Machine-learning estimates, not calculations

Formula, Method, Remark, Interface separation energy [J m-2]
Ta₃B₂(111) (P4/mbm) on top of TbZn(100) (Pm3̄m), ML-estimated r2SCAN+rVV10, -, 3.82
Hf₂Si(211) (I4/mcm) on top of RbSmS₂(0001) (R3̄m), ML-estimated r2SCAN+rVV10, this method failed a lab check: work of separation, 0.32
Co₂B(101) (I4/mcm) on top of ZrN(100) (Fm3̄m), ML-estimated r2SCAN+rVV10, -, 3.22
CdZnTe₂(100) (P4̄m2) [zincblende (110)] on top of KCl(110) (Fm3̄m), ML-estimated r2SCAN+rVV10, -, 0.5
ZnGa₂O₄(100) (Fd3̄m) on top of AlInAs₂(001) (P4̄m2) [zincblende (100)], ML-estimated r2SCAN+rVV10, -, 1.54
P63/mmc Zr(10-10) on P-3m1 Hf2N2S(0001), ML-estimated r2SCAN+rVV10, this method failed a lab check: work of separation, 2.93
Ta₂Ni(110) (I4/mcm) on top of In₂Si₂O₇(010) (C2/m), ML-estimated r2SCAN+rVV10, this method failed a lab check: work of separation, 3.71
ThGe(100) (Fm3̄m) on top of SrZrO₃(100) (Pm3̄m), ML-estimated r2SCAN+rVV10, this method failed a lab check: work of separation, 2.08